Predictions of a model fitted to DFT for materials that may not exist (not simulated directly):

Formula & Symmetry & Method & Formation energy with SOC [eV per atom] \\
\hline
CeOs$_{2}$P$_{2}$ & P4/nmm & ML-r²SCAN & -0.92 \\
MgTi$_{2}$GaAs$_{2}$Ru$_{3}$ & P$\bar{4}$3n & ML-r²SCAN & -0.57 \\
Y$_{3}$NiIr$_{2}$In$_{3}$ & P$\bar{6}$2m & ML-r²SCAN & -0.74 \\
ScPrTe4 & Cm & ML-r²SCAN & -1.31 \\